Output of a DFT surrogate for materials that may not exist (not first-principles results):

1. Pnma PbCl2(101) on P63/mmc BN(0001): ML-r2SCAN+rVV10 interface dipole Δ 0.2 eV
2. tetragonal Ga2AsP(112) [zincblende (110)] covered by trigonal tin disulfide (0001): ML-r2SCAN+rVV10 minimum interfacial distance 3.1 Å